Ca2B6O11 in P21/c, (010) surface, from the bulk band edges by ML-DFT-HSE06 -> ionization energy 7.96 eV
single-layer PtSe2 on a ZrC(100) electrode by ML-r2SCAN+rVV10 -> unrelaxed work of separation 0.78 J/m²
Cs11Si24Ni9Ge31 in C2/m by ML-r2SCAN+rVV10 -> bulk modulus 48.0 GPa
Zr3Cu2Zn3 in P-62m by ML-DFT-r2SCAN -> energy of formation -0.20 eV/atom
CsS(010) on a BaMg2P2(0001) substrate by ML-r2SCAN+rVV10 (remark: this method failed a lab check) -> work of separation 0.51 J/m²
MgBe4Se5 in P3m1, vacancy on the Se sublattice (VSe), at the allowed chemical potentials that minimize its formation energy by ML-r2SCAN with HSE06 band edges (remark: further charges may be stable) -> formation energy with Fermi level in mid gap 1.79 eV
SrBr2 in Pbca by ML-r2SCAN, averaged at 300 K, over all directions -> mean hole mass 3.6 mₑ
GaP/In0.4375Ga0.5625P heterojunction, pseudomorphic on Al0.125Ga0.875P(110) by ML-HSE06 with spin–orbit coupling (remark: this method failed a lab check) -> electron barrier from the first layer into the second -0.32 eV
HgCd3Te4 in P-4m2, substitutional La on the Hg site (LaHg) by ML-DFT-HSE06 (remark: further charges may be stable) -> transition level above valence band (+1/0) 1.10 eV
Al2GeO4F2 in Pnma, Cr on Al's site by ML-DD-RSH-CAM (remark: further charges may be stable) -> transition level above valence band (0/-1) 7.52 eV
P2O3 in R-3c by ML-DFT-r2SCAN -> energy of formation -1.66 eV/atom
Pt2Sn3Fe in R-3m, Fe and Sn on each other's sites, charge: 0 by ML-DFT-r2SCAN -> energy to exchange two nearby atoms 1.86 eV
CoPt in P4/mmm by ML-DFT-r2SCAN -> mean linear thermal expansion at 300 K 12.2 ppm/K
Ca4Zn4TeSe4O3 (10-13) in P3m1 by ML-DFT-r2SCAN -> surface energy 0.59 J/m2
amorphous Ga13Ge41S46 by ML-r2SCAN+D3 (remark: a learned potential made the glass) -> formation energy -0.25 eV/atom
Rb4BeAs2P2 in Pmc21, at 300 kelvin by ML-r2SCAN+rVV10 -> isotopically pure lattice thermal conductivity 0.70 W/(m K)
Ga(010) on V2O5(001) (shcherbinaite structure) by ML-r2SCAN+rVV10 (remark: this method failed a lab check) -> work of separation 1.07 J/m²
amorphous In56Zn37Mg7 oxide by ML-r2SCAN+rVV10 (remark: a learned potential made the glass) -> density 6.29 g/cm³
Li6CaPb3I12Cl2 in P4mm by ML-r2SCAN+rVV10 -> energy of formation -1.30 eV/atom
Ti2NbN4 in P-3m1 by ML-DFT-r2SCAN -> estimated band gap 0.00 eV
Gd3CuO6 in R-3 by ML-r2SCAN+U (remark: without LO-TO splitting) -> top optical phonon 590 cm-1
Cs2SrGeO4 in P21/c by ML-DFT-HSE06 -> electronic permittivity 2.90
amorphous Ta75Si25 oxide by ML-r2SCAN with HSE06's shift (remark: a learned potential made the glass; this method failed a lab check) -> estimated Tauc gap 4.85 eV
TaZn2Ga2Co2C in Fm-3m by ML-DFT-r2SCAN -> energy of formation -0.07 eV/atom
Fr6Tl2Mo3SO12 in P21/c, (001) surface by ML-r2SCAN+rVV10 -> ionization energy 4.42 eV
TaAl3–ZnS(001) interface by ML-r2SCAN with HSE06 band edges (remark: this method failed a lab check) -> electron barrier 0.88 eV
amorphous 94.2TeO2·3.2P2O5·2.6Ta2O5 by ML-r2SCAN+rVV10 (remark: a learned potential made the glass) -> formation energy -1.28 eV/atom
GaAs/Al0.625Ga0.375As0.8125Sb0.1875 heterojunction, pseudomorphic on GaAs(001) by ML-HSE06 with spin–orbit coupling (remark: this method failed a lab check) -> electron barrier from the first layer into the second 0.22 eV
RhZn3As3 in P1, (001) surface by ML-RPBE -> adsorption energy of OH by RPBE 0.20 eV
Ce(001)/polar orthorhombic hafnia-structured HfO2(100) stack by ML-r2SCAN+rVV10 with HSE06 band edges -> electron barrier 1.42 eV
Ag2TeCl6 in R-3 by ML-r2SCAN+rVV10 -> mean electron mass 1.71 m_e
Pb3Sn–Al2O3 interface by ML-DFT-r2SCAN (remark: a learned potential made the glass; this method failed a lab check) -> effective work function 4.14 eV